# Neural-network predictions for possibly hypothetical materials (not calculations)

formula  symmetry  theory  remark  ionisation energy [eV]
Ag1 O8 Tm1 W2 (010) surface  P-1  ML-DFT (r2SCAN)  4f levels left out  6.29